Estimates, from a fitted model

Columns: ML-estimated bandgap [eV]; ML-estimated bulk modulus K [gigapascals]; ML-estimated modulus of rigidity [GPa]
As₁.₈Nb₀.₂O₃, 2.98 24.6 17.8
Au0.52Bi0.48SeI, 1.07 21.4 10.2
Bi2Br9Nd9O21S3, 3.63 67 28.6
Ga₀.₉₈₆₆V₀.₉₉₃₄W₀.₀₁₉Te₀.₀₀₁O₄, 3.04 104 49.3
PbS0.95I0.05O4, 4.83 55 21.0
PbSe₀.₂₅S₀.₇₅, 0.34 53 28.7
SrCs₂As₂S₆, 2.54 17.4 8.9
Bi₂Br₀.₈₅Cl₀.₁₅O₄Tb, 2.37 74 35.9
Cs₃Na₃Mn₃GaAs₅, 0.82 26.4 15.3
Ne₀.₉Tb₀.₁ (space group Fm3̄m), 11.26 3.74 3.33
NaRb3TiSe4, 2.31 16.2 6.9
Yb₀.₉₇Al₀.₀₃O, 0.28 130 71
Rb₃GdO₃, 3.53 39.4 15.1
Zr₂.₁Ti₀.₉AgS₆, 0.70 63 28.2
TlSc(ClO₄)₂, 5.00 22.5 12.8
Ti₀.₂₈₇Cr₀.₃Si₀.₁₂₃V₂.₂₉O₅, 0.84 175 73